Estimated by a model fitted to DFT

We ran estimated HSE06 on As substituting for N next to a Ta_Al substitution in wurtzite AlN in P63mc and found that its binding energy of the complex formed via As_N(0) + Ta_Al(+1) → As_N–Ta_Al(+1) is 0.59 eV.

We ran ML-predicted HSE06 on a complex of substitutional Zr on the In sublattice and an extra, interstitial Li atom in bixbyite In2O3 in Ia-3 and found that its binding energy (positive if they attract) (Zr_In(+1) + Li_i(+1) → Zr_In–Li_i(+2)) is -0.35 eV.

We ran ML-HSE06 on Al on Hf's site next to interstitial O in monoclinic HfO2 in P21/c and found that its binding energy (positive if they attract) (Fermi level at mid-gap) is 0.03 eV.

When an extra, interstitial Na atom beside substitutional Mo on the Al sublattice in theta-Al2O3 is calculated with ML-predicted HSE06, the binding energy (positive if they attract) (Fermi level at mid-gap) is -0.26 eV.

When substitutional Be on the Y site and one Be atom in place of a host Y atom side by side in cubic Y2O3 in Ia-3 is calculated with estimated HSE06, the neutral complex dissociation energy is 1.32 eV.

When substitutional Ag on the Si sublattice paired with Zr substituting for Si in alpha-quartz SiO2 in P3221 is calculated with surrogate HSE06, the binding energy when E_F lies at the conduction band's bottom is -0.06 eV.

When a complex of a vacancy on the Ga site and a Ni atom at an interstitial site in zinc-blende GaAs is calculated with estimated HSE06, the pair binding energy (v_Ga(-1) + Ni_i(0) → v_Ga–Ni_i(-1)) is 1.77 eV.

When the Nb-on-C substitution and Sn on the Si sublattice side by side in 4H-SiC is calculated with ML-predicted HSE06, the binding energy of the complex formed via Nb_C(0) + Sn_Si(0) → Nb_C–Sn_Si(0) is 0.23 eV.

We ran estimated HSE06 on Cd on Ga's site next to W on Ga's site in wurtzite GaN and found that its binding energy (Fermi level at the valence band's top) is 0.99 eV.

We ran estimated HSE06 on the Si_Sn-Zn_Sn pair in tetragonal SnO and found that its charge-neutral pair binding energy is 0.18 eV.

We ran ML-HSE06 on La on Zr's site next to Sn on Zr's site in baddeleyite (ZrO2) and found that its fixed-charge binding energy (q = -1) is 0.24 eV.

When interstitial Cr next to interstitial N in silicon is calculated with ML-predicted HSE06, the E_B (neutral) is 2.17 eV.

We ran surrogate HSE06 on the Cl_i defect directly beside an extra N atom between lattice sites in zinc-blende GaSb and found that its binding energy evaluated at the conduction band's bottom is 0.2 eV.

When the 1NN complex of Ga substituting for Ca with Li occupying one Ca site in CaF2 in Fm-3m is calculated with ML-HSE06, the association energy for Ga_Ca(+1) + Li_Ca(-1) → Ga_Ca–Li_Ca(0) is 0.64 eV.

We ran ML-predicted HSE06 on S on the C site paired with an extra, interstitial Ni atom in C in Fd-3m and found that its binding energy (positive if they attract) (S_C(+1) + Ni_i(0) → S_C–Ni_i(+1)) is 1.45 eV.

We ran ML-predicted HSE06 on the N_O-Cr_i complex in zircon, ZrSiO4 and found that its binding energy evaluated at mid-gap is 1.84 eV.

We ran estimated HSE06 on the Li_i defect as a nearest neighbour of Br on the P sublattice in zinc-blende GaP in F-43m and found that its binding energy associated with Br_P(0) + Li_i(+1) + 2 e⁻ → Br_P–Li_i(-1) is 0.24 eV.

When the In-on-Ge substitution with F substituting for O as its nearest neighbour in rutile GeO2 is calculated with surrogate HSE06, the Fermi-level-dependent binding energy at the conduction band's bottom is 0.7 eV.

When substitutional Mn on the Si site with In substituting for Si as its nearest neighbour in β-Si3N4 is calculated with ML-HSE06, the charge-neutral pair binding energy is 1.56 eV.

We ran ML-estimated HSE06 on a missing Ge atom beside Au replacing a Si atom in SiGe, ordered as zinc blende (the real alloy is random) and found that its binding energy of the neutral pair is 1.92 eV.

We ran ML-predicted HSE06 on one Cl atom in place of a host O atom and B on the Ga sublattice side by side in monoclinic Ga2O3 and found that its binding energy in the neutral charge state is 0.84 eV.

When Cd at a Zr site next to Y at a Hf site in Hf0.5Zr0.5O2 in hafnia's polar orthorhombic form, with Hf and Zr in alternate (001) planes is calculated with ML-estimated HSE06, the E_B (neutral) is 0.68 eV.

When calcium replacing a boron atom next to a beryllium interstitial in bulk hexagonal BN is calculated with ML-estimated HSE06, the binding energy at E_F = mid-gap is 4.37 eV.

We ran ML-HSE06 on the P_O-F_i pair in crystalline InGaZnO4, with Ga and Zn ordered in rows and found that its complex binding energy, P_O(-1) + F_i(-1) → P_O–F_i(-2) is 0 eV.

When a nearest-neighbor pair of a Na interstitial and C on the Mg site in rock-salt MgO is calculated with ML-HSE06, the pair binding energy at total charge -2 is 2.45 eV.

When the nearest-neighbour configuration of Ag on the Zn sublattice and interstitial Co in zinc-blende ZnS is calculated with ML-estimated HSE06, the pair binding energy (Ag_Zn(-1) + Co_i(+1) → Ag_Zn–Co_i(0)) is 0.73 eV.

We ran estimated HSE06 on an interstitial C atom directly beside one Cl atom in place of a host O atom in Cu2O in Pn-3m and found that its binding energy, neutral complex from neutral partners is 0.82 eV.

We ran ML-predicted HSE06 on Sr at a site normally held by Si directly beside substitutional Se on the O site in HfSiO4 in I41/amd and found that its binding energy (positive if they attract) (Se_O(0) + Sr_Si(0) → Se_O–Sr_Si(0)) is 2.89 eV.

When an extra Cr atom between lattice sites immediately neighbouring the S-on-Ge substitution in diamond-cubic Ge is calculated with surrogate HSE06, the binding energy for E_F pinned at mid-gap is 1.19 eV.

When interstitial vanadium paired with a substitutional B impurity at the W site in 2H-WS₂ is calculated with surrogate HSE06, the binding energy (positive if they attract) (B_W(-2) + vanadium_i(+1) → B_W–vanadium_i(-1)) is 2.92 eV.

We ran surrogate HSE06 on the nearest-neighbour configuration of an extra Cl atom between lattice sites and one Sn atom in place of a host Ga atom in In0.5Ga0.5As, with In and Ga in alternate (001) planes (the real alloy is mostly random) and found that its binding energy (positive if they attract) (Sn_Ga(+1) + Cl_i(-1) → Sn_Ga–Cl_i(0)) is 0.42 eV.

We ran surrogate HSE06 on an extra H atom between lattice sites as a nearest neighbour of Mn on the Mo sublattice in molybdenite (MoS2) in P63/mmc and found that its pair binding energy for a Fermi level at the conduction band's bottom is 0.14 eV.